Co3Rh in contact with a-ZrO2, with 2 O/nm² at the interface
functional: ML-DFT-r2SCAN
remark: a learned potential made the glass; this method failed a lab check
effective work function: 4.71 eV